Estimates for ideal, clean interfaces

| Compound | Method | Remark | Work of separation [J/m²] |
|---|---|---|---|
| orthorhombic HfTe5(010) grown on tetragonal Ta3B2(100) | ML-estimated r²SCAN+rVV10 | - | 1.6 |
| Cu(001) on Ga2O3(0001) (corundum structure) | ML-estimated r²SCAN+rVV10 | this method failed a lab check: a work of adhesion's change between two substrates | 1.4 |
| Cmc21 Cs2Se3(110) on Cmcm BaPdS2(010) | ML-estimated r²SCAN+rVV10 | - | 0.4 |
| hexagonal TaSi2(0001) grown on B1 ErAs(100) | ML-estimated r²SCAN+rVV10 | - | 2.1 |
| Fm-3m Pd(111) on Fm-3m NiSi2(111) | ML-estimated r²SCAN+rVV10 | - | 4.1 |
| face-centered cubic Pt(111) grown on cubic TaC(100) | ML-estimated r²SCAN+rVV10 | - | 3.3 |
| tetragonal AgGaS2(101) grown on orthorhombic Sr2Nb2O7(010) | ML-estimated r²SCAN+rVV10 | - | 0.5 |
| hexagonal AuSn(0001) grown on cubic TmAu(111) | ML-estimated r²SCAN+rVV10 | - | 2.9 |
| hexagonal Dy(0001) grown on hexagonal Mo2GaC(10-12) | ML-estimated r²SCAN+rVV10 | - | 3.6 |
| cubic ZrN(100) grown on rhombohedral CsICl2(01-12) | ML-estimated r²SCAN+rVV10 | this method failed a lab check: work of separation | 1.6 |
| interface between Ir(111) and MoN(0001) (δ-MoN structure) | ML-estimated r²SCAN+rVV10 | this method has passed no lab check, and failed one on pairs that react | 3.3 |
| zinc-blende BN(110) grown on rhombohedral RbLuSe2(11-20) | ML-estimated r²SCAN+rVV10 | - | 0.5 |
| cubic RhSi(110) grown on cubic YPt3(110) | ML-estimated r²SCAN+rVV10 | - | 3.9 |
| CsCl-type ErMg(100) grown on orthorhombic InS(100) | ML-estimated r²SCAN+rVV10 | this method failed a lab check: work of separation | 3.2 |
| cubic NaCl(100) grown on orthorhombic PbBi2S4(001) | ML-estimated r²SCAN+rVV10 | - | 0.3 |
| Fm-3m CaO(100) on Fm-3m SrTe(100) | ML-estimated r²SCAN+rVV10 | - | 0.6 |